Machine-learning estimates, not calculations

We ran ML-estimated r2SCAN+rVV10 on Pnma HfSi(210) on Pnma BeAl2O4(101) (remark: this method failed a lab check: work of separation) and found that its work of separation is 1.51 J/m². When the YGe(010) [Cmcm]/Nb(110) [Im3̄m] interface is calculated with ML-estimated r2SCAN+rVV10, the work of separation is 3.13 J/m². When the MoTe₂(001) [P2₁/m]/ZrB₂(0001) [P6/mmm] interface is calculated with ML-estimated r2SCAN+rVV10, the work of separation is 2.14 J/m². We ran ML-estimated r2SCAN+rVV10 on the Ta₂Ni(211) [I4/mcm]/KCl(100) [Fm3̄m] interface (remark: this method failed a lab check: work of separation) and found that its work of separation is 0.59 J/m². When Fm-3m Al(111) on R-3m RbTmO2(10-14) is calculated with ML-estimated r2SCAN+rVV10 (remark: this method failed a lab check: work of separation), the work of separation is 1 J/m². When the ZrPtGe(100) [Pnma]/Al(110) [Fm3̄m] interface is calculated with ML-estimated r2SCAN+rVV10, the work of separation is 2.97 J/m². When La(111) on MgB-ended MgB2(10−14) (aluminium diboride structure) is calculated with ML-estimated r2SCAN+rVV10 (remark: this method has passed no lab check, and failed one on pairs that react), the work of separation is 2.68 J/m². We ran ML-estimated r2SCAN+rVV10 on the Y₂BiO₂(001) [I4/mmm]/InSb(110) [F4̄3m] interface (remark: this method failed a lab check: work of separation) and found that its work of separation is 1.85 J/m². We ran ML-estimated r2SCAN+rVV10 on the Ag₂F(011̄1) [P3̄m1]/Ba₂BiSbO₆(101̄1) [R3̄] interface (remark: this method failed a lab check: work of separation) and found that its work of separation is 0.68 J/m². When Fm-3m Ir(110) on Fm-3m PtSn2(110) is calculated with ML-estimated r2SCAN+rVV10, the work of separation is 3.54 J/m². When the Na(110) [Im3̄m]/HfS₃(001) [P2₁/m] interface is calculated with ML-estimated r2SCAN+rVV10 (remark: this method failed a lab check: work of separation), the work of separation is 1.24 J/m². We ran ML-estimated r2SCAN+rVV10 on P42/mnm TiO2(100) on Fm-3m NaCl(100) and found that its work of separation is 0.21 J/m². When the Mn₃Ga(001) [I4/mmm]/V(100) [Im3̄m] interface is calculated with ML-estimated r2SCAN+rVV10, the work of separation is 3.92 J/m². We ran ML-estimated r2SCAN+rVV10 on the WSi₂(001) [I4/mmm]/Mo₃Te₄(101̄1) [R3̄] interface and found that its work of separation is 1.21 J/m². When the Ni₃Ge(111) [Pm3̄m]/Ta(110) [Im3̄m] interface is calculated with ML-estimated r2SCAN+rVV10, the work of separation is 4.81 J/m². We ran ML-estimated r2SCAN+rVV10 on the ZrSi₂(001) [Cmcm]/Sr₃P₄(010) [Fdd2] interface (remark: this method failed a lab check: work of separation) and found that its work of separation is 1.07 J/m².